Neural-network predictions for materials that may not exist (not first-principles results).

compound & theory & remark & result \\
\hline
BiAlO₃/AgSbSe₃ interface (substrate: SrTiO₃(001)) & an ML model of a dielectric-dependent hybrid + SOC & this method failed a lab check & barrier height for electrons going from BiAlO₃ to AgSbSe₃ -0.3 eV \\
β-Al₀.₂₅In₀.₂₅Ga₁.₅O₃/β-(Al₀.₇₅Ga₀.₂₅)₂O₃ interface (substrate: β-Ga₂O₃(001)) & an ML model of a dielectric-dependent hybrid + SOC & this method failed a lab check & barrier height for electrons going from β-Al₀.₂₅In₀.₂₅Ga₁.₅O₃ to β-Al₁.₅Ga₀.₅O₃ 1.2 eV \\
β-Ga2O3/β-Al1.25Ga0.75O3 on β-Al1.25In0.5Ga0.25O3(−201) & an ML model of a dielectric-dependent hybrid + SOC & this method failed a lab check & barrier height for electrons going from β-Ga₂O₃ to β-Al₁.₂₅Ga₀.₇₅O₃ 1.0 eV \\
La₀.₅Bi₀.₅LuO₃/NaNbO₃ interface (substrate: SrTiO₃(001)) & an ML model of a dielectric-dependent hybrid + SOC & this method failed a lab check & barrier height for electrons going from La₀.₅Bi₀.₅LuO₃ to NaNbO₃ -1.5 eV \\
Sr₀.₅Pb₀.₅TiO₃/SrHf₀.₇₅Sn₀.₂₅O₃ interface (substrate: LaScO₃(001)) & an ML model of a dielectric-dependent hybrid + SOC & this method failed a lab check & barrier height for electrons going from Sr₀.₅Pb₀.₅TiO₃ to SrHf₀.₇₅Sn₀.₂₅O₃ 2.6 eV \\
Sr₀.₅Pb₀.₅SnO₃/CaZr₀.₇₅Ti₀.₂₅O₃ interface (substrate: SrTiO₃(001)) & an ML model of a dielectric-dependent hybrid + SOC & this method failed a lab check & barrier height for electrons going from Sr₀.₅Pb₀.₅SnO₃ to CaZr₀.₇₅Ti₀.₂₅O₃ 0.7 eV \\
PbSnO₃/BaZr₀.₅Sn₀.₅O₃ interface (substrate: BiSc₀.₇₅In₀.₂₅O₃(001)) & an ML model of a dielectric-dependent hybrid + SOC & this method failed a lab check & barrier height for electrons going from PbSnO₃ to BaZr₀.₅Sn₀.₅O₃ 2.6 eV \\
Sr₀.₅Ca₀.₅ZrO₃/Sr₀.₅Pb₀.₅Sn₀.₅Ge₀.₅O₃ interface (substrate: PrScO₃(001)) & an ML model of a dielectric-dependent hybrid + SOC & this method failed a lab check & barrier height for electrons going from Sr₀.₅Ca₀.₅ZrO₃ to Sr₀.₅Pb₀.₅Sn₀.₅Ge₀.₅O₃ -2.5 eV \\
BaTiO3/Ba0.5Pb0.5HfO3 on Ba0.5Sr0.5Hf0.5Sn0.5O3(001) & an ML model of a dielectric-dependent hybrid + SOC & this method failed a lab check & barrier height for electrons going from BaTiO₃ to Ba₀.₅Pb₀.₅HfO₃ 1.4 eV \\
β-Al₀.₅In₀.₂₅Ga₁.₂₅O₃/β-AlIn₀.₂₅Ga₀.₇₅O₃ interface (substrate: β-Al₀.₂₅Ga₁.₇₅O₃(010)) & an ML model of a dielectric-dependent hybrid + SOC & this method failed a lab check & barrier height for electrons going from β-Al₀.₅In₀.₂₅Ga₁.₂₅O₃ to β-AlIn₀.₂₅Ga₀.₇₅O₃ 0.4 eV \\
BaHf₀.₇₅Ti₀.₂₅O₃/CaSnO₃ interface (substrate: PbSnO₃(001)) & an ML model of a dielectric-dependent hybrid + SOC & this method failed a lab check & barrier height for electrons going from BaHf₀.₇₅Ti₀.₂₅O₃ to CaSnO₃ -0.4 eV \\
β-In0.5Ga1.5O3/β-Ga2O3 on β-Al0.75In0.25GaO3(010) & an ML model of a dielectric-dependent hybrid + SOC & this method failed a lab check & barrier height for electrons going from β-In₀.₅Ga₁.₅O₃ to β-Ga₂O₃ 0.5 eV \\
SrSnO3/LaAl0.5Sc0.5O3 on CaZrO3(001) & an ML model of a dielectric-dependent hybrid + SOC & this method failed a lab check & barrier height for electrons going from SrSnO₃ to LaAl₀.₅Sc₀.₅O₃ 2.6 eV \\
PbSnO₃/Ba₀.₅Sr₀.₅Zr₀.₇₅Sn₀.₂₅O₃ interface (substrate: Ba₀.₅Pb₀.₅TiO₃(001)) & an ML model of a dielectric-dependent hybrid + SOC & this method failed a lab check & barrier height for electrons going from PbSnO₃ to Ba₀.₅Sr₀.₅Zr₀.₇₅Sn₀.₂₅O₃ 2.0 eV \\
β-Al0.5In0.5GaO3/β-Al0.25In0.25Ga1.5O3 on β-Al0.25Ga1.75O3(−201) & an ML model of a dielectric-dependent hybrid + SOC & this method failed a lab check & barrier height for electrons going from β-Al₀.₅In₀.₅GaO₃ to β-Al₀.₂₅In₀.₂₅Ga₁.₅O₃ 0.0 eV \\
BiLuO₃/Sr₀.₅Pb₀.₅ZrO₃ interface (substrate: Sr₀.₅Pb₀.₅HfO₃(001)) & an ML model of a dielectric-dependent hybrid + SOC & this method failed a lab check & barrier height for electrons going from BiLuO₃ to Sr₀.₅Pb₀.₅ZrO₃ 0.6 eV \\
β-AlIn₀.₂₅Ga₀.₇₅O₃/β-AlGaO₃ interface (substrate: β-Al₀.₅In₀.₂₅Ga₁.₂₅O₃(2̄01)) & an ML model of a dielectric-dependent hybrid + SOC & this method failed a lab check & barrier height for electrons going from β-AlIn₀.₂₅Ga₀.₇₅O₃ to β-AlGaO₃ 0.2 eV \\
La₀.₅Y₀.₅Al₀.₂₅Sc₀.₇₅O₃/KNbO₃ interface (substrate: LaScO₃(001)) & an ML model of a dielectric-dependent hybrid + SOC & this method failed a lab check & barrier height for electrons going from La₀.₅Y₀.₅Al₀.₂₅Sc₀.₇₅O₃ to KNbO₃ -3.2 eV \\
La₀.₅Bi₀.₅Al₀.₂₅Sc₀.₇₅O₃/Ba₀.₅Pb₀.₅Zr₀.₇₅Ge₀.₂₅O₃ interface (substrate: NaSbO₃(001)) & an ML model of a dielectric-dependent hybrid + SOC & this method failed a lab check & barrier height for electrons going from La₀.₅Bi₀.₅Al₀.₂₅Sc₀.₇₅O₃ to Ba₀.₅Pb₀.₅Zr₀.₇₅Ge₀.₂₅O₃ 0.2 eV \\
KTa₀.₅Sb₀.₅O₃/Ca₀.₅Pb₀.₅Hf₀.₅Ti₀.₅O₃ interface (substrate: La₀.₅Bi₀.₅InO₃(001)) & an ML model of a dielectric-dependent hybrid + SOC & this method failed a lab check & barrier height for electrons going from KTa₀.₅Sb₀.₅O₃ to Ca₀.₅Pb₀.₅Hf₀.₅Ti₀.₅O₃ -0.1 eV \\
β-Al0.75Ga1.25O3/β-Al0.75In0.5Ga0.75O3 on β-Al0.25Ga1.75O3(−201) & an ML model of a dielectric-dependent hybrid + SOC & this method failed a lab check & barrier height for electrons going from β-Al₀.₇₅Ga₁.₂₅O₃ to β-Al₀.₇₅In₀.₅Ga₀.₇₅O₃ -0.4 eV \\
β-(Al₀.₆₂₅Ga₀.₃₇₅)₂O₃/β-(Al₀.₃₇₅Ga₀.₆₂₅)₂O₃ interface (substrate: β-Al₀.₂₅Ga₁.₇₅O₃(001)) & an ML model of a dielectric-dependent hybrid + SOC & this method failed a lab check & barrier height for electrons going from β-Al₁.₂₅Ga₀.₇₅O₃ to β-Al₀.₇₅Ga₁.₂₅O₃ -0.5 eV \\
KSbO₃/Ca₀.₅Pb₀.₅SnO₃ interface (substrate: SrTiO₃(001)) & an ML model of a dielectric-dependent hybrid + SOC & this method failed a lab check & barrier height for electrons going from KSbO₃ to Ca₀.₅Pb₀.₅SnO₃ 3.1 eV \\
β-Al0.5Ga1.5O3/β-Al1.5In0.5O3 on β-Al1.25In0.5Ga0.25O3(−201) & an ML model of a dielectric-dependent hybrid + SOC & this method failed a lab check & barrier height for electrons going from β-Al₀.₅Ga₁.₅O₃ to β-Al₁.₅In₀.₅O₃ 0.7 eV \\
β-AlIn₀.₅Ga₀.₅O₃/β-(Al₀.₃₇₅Ga₀.₆₂₅)₂O₃ interface (substrate: β-Al₀.₅Ga₁.₅O₃(010)) & an ML model of a dielectric-dependent hybrid + SOC & this method failed a lab check & barrier height for electrons going from β-AlIn₀.₅Ga₀.₅O₃ to β-Al₀.₇₅Ga₁.₂₅O₃ 0.8 eV \\
β-Al₀.₇₅In₀.₂₅GaO₃/β-(Al₀.₆₂₅Ga₀.₃₇₅)₂O₃ interface (substrate: β-Al₀.₇₅Ga₁.₂₅O₃(001)) & an ML model of a dielectric-dependent hybrid + SOC & this method failed a lab check & barrier height for electrons going from β-Al₀.₇₅In₀.₂₅GaO₃ to β-Al₁.₂₅Ga₀.₇₅O₃ 0.8 eV \\
Ba₀.₅Ca₀.₅Hf₀.₂₅Sn₀.₇₅O₃/NaTa₀.₅Sb₀.₅O₃ interface (substrate: BaTiO₃(001)) & an ML model of a dielectric-dependent hybrid + SOC & this method failed a lab check & barrier height for electrons going from Ba₀.₅Ca₀.₅Hf₀.₂₅Sn₀.₇₅O₃ to NaTa₀.₅Sb₀.₅O₃ -0.3 eV \\
BaSnO3/PbGeO3 on NaSbO3(001) & an ML model of a dielectric-dependent hybrid + SOC & this method failed a lab check & barrier height for electrons going from BaSnO₃ to PbGeO₃ -1.6 eV \\
SrHf₀.₅Ti₀.₅O₃/PbSnO₃ interface (substrate: KTaO₃(001)) & an ML model of a dielectric-dependent hybrid + SOC & this method failed a lab check & barrier height for electrons going from SrHf₀.₅Ti₀.₅O₃ to PbSnO₃ -0.8 eV \\
Ba₀.₅Sr₀.₅TiO₃/SrHf₀.₂₅Ti₀.₇₅O₃ interface (substrate: SmScO₃(001)) & an ML model of a dielectric-dependent hybrid + SOC & this method failed a lab check & barrier height for electrons going from Ba₀.₅Sr₀.₅TiO₃ to SrHf₀.₂₅Ti₀.₇₅O₃ 0.1 eV \\
La₀.₅Y₀.₅Al₀.₇₅Sc₀.₂₅O₃/La₀.₅Bi₀.₅In₀.₅Lu₀.₅O₃ interface (substrate: KNbS₃(001)) & an ML model of a dielectric-dependent hybrid + SOC & this method failed a lab check & barrier height for electrons going from La₀.₅Y₀.₅Al₀.₇₅Sc₀.₂₅O₃ to La₀.₅Bi₀.₅In₀.₅Lu₀.₅O₃ -1.7 eV \\
Y₀.₅Bi₀.₅ScO₃/CaHfO₃ interface (substrate: KTaO₃(001)) & an ML model of a dielectric-dependent hybrid + SOC & this method failed a lab check & barrier height for electrons going from Y₀.₅Bi₀.₅ScO₃ to CaHfO₃ 1.1 eV \\